Estimates for ideal, clean interfaces

Ta2N(0001) [P-31m] grown on VH2(111) [Fm-3m] by ML-predicted r²SCAN+rVV10 → work of separation 5 J/m²
GdSb(100) [Fm-3m] grown on Ni3S2(10-11) [R32] by ML-predicted r²SCAN+rVV10 → work of separation 1.6 J/m²
Pnma NiSi(111) on P6/mmm ScB2(11-20) by ML-predicted r²SCAN+rVV10 → work of separation 3.9 J/m²
VB(010) [Cmcm] grown on Ge(111) [Fd-3m] by ML-predicted r²SCAN+rVV10 (remark: this method failed a lab check: work of separation) → work of separation 3 J/m²
Pt2Ge(10-10) [P-62m] grown on CdSnP2(110) [I-42d] by ML-predicted r²SCAN+rVV10 (remark: this method failed a lab check: work of separation) → work of separation 2.1 J/m²
TiIr3(100) [Pm-3m] grown on PtS(101) [P42/mmc] by ML-predicted r²SCAN+rVV10 (remark: this method failed a lab check: work of separation) → work of separation 3.3 J/m²
TaS2(0001) [P63/mmc] grown on ScPt3(110) [Pm-3m] by ML-predicted r²SCAN+rVV10 → work of separation 2.1 J/m²
FeCo(110) [Pm-3m] grown on NbP(101) [I41md] by ML-predicted r²SCAN+rVV10 → work of separation 4 J/m²
Cmcm CaTi2O4(001) on Fm-3m YSe(100) by ML-predicted r²SCAN+rVV10 → work of separation 1 J/m²
ZrW2(110) [Fd-3m] grown on AlSb(110) [F-43m] by ML-predicted r²SCAN+rVV10 (remark: this method failed a lab check: work of separation) → work of separation 2.9 J/m²
HfIr3(100) [Pm-3m] grown on LiGa(100) [Fd-3m] by ML-predicted r²SCAN+rVV10 → work of separation 4 J/m²
Ce(111) on LaOCl(001) by ML-predicted r²SCAN+rVV10 (remark: this method failed a lab check: a work of adhesion's change between two substrates) → work of separation 0.8 J/m²
VTc(100) [Pm-3m] grown on HfO2(111) [Fm-3m] by ML-predicted r²SCAN+rVV10 (remark: this method failed a lab check: work of separation) → work of separation 2.6 J/m²
V3B2(110) [P4/mbm] grown on PtCoO2(0001) [R-3m] by ML-predicted r²SCAN+rVV10 → work of separation 7.1 J/m²
YPt3(100) [Pm-3m] grown on MgGeAs2(001) [I-42d] by ML-predicted r²SCAN+rVV10 (remark: this method failed a lab check: work of separation) → work of separation 3.3 J/m²
NiAl(110) [Pm-3m] grown on Ca(100) [Fm-3m] by ML-predicted r²SCAN+rVV10 → work of separation 1.9 J/m²
Os(0001) [P63/mmc] grown on W2B(211) [I4/mcm] by ML-predicted r²SCAN+rVV10 → work of separation 5.9 J/m²
ThTe(100) [Pm-3m] grown on CsAgO(110) [I4/m] by ML-predicted r²SCAN+rVV10 (remark: this method failed a lab check: work of separation) → work of separation 2.8 J/m²
Pd(100) [Fm-3m] grown on HgIn(10-14) [R-3m] by ML-predicted r²SCAN+rVV10 → work of separation 3.1 J/m²
Y3Ge5(011) [Fdd2] grown on Ge(100) [Fd-3m] by ML-predicted r²SCAN+rVV10 (remark: this method failed a lab check: work of separation) → work of separation 1.7 J/m²
Ir(001) on SnO2(100) (rutile structure) by ML-predicted r²SCAN+rVV10 (remark: this method failed a lab check: a work of adhesion's change between two substrates) → work of separation 2.4 J/m²
C(0001) [P63/mmc] grown on K2PdCl4(111) [P4/mmm] by ML-predicted r²SCAN+rVV10 (remark: this method failed a lab check: work of separation) → work of separation 0.2 J/m²
PdSb2(110) [Pa-3] grown on CaBr2(110) [Pnnm] by ML-predicted r²SCAN+rVV10 (remark: this method failed a lab check: work of separation) → work of separation 0.5 J/m²
Ga(010) on CaSnO3(001) by ML-predicted r²SCAN+rVV10 (remark: this method failed a lab check: a work of adhesion's change between two substrates) → work of separation 1.5 J/m²